Values estimated by a neural network for materials that may not exist:

At the ML-r2SCAN level, the (010) surface of Ti3Ta2InGaSi (space group P21/m) shows an E_surf of 2.04 J/m^2.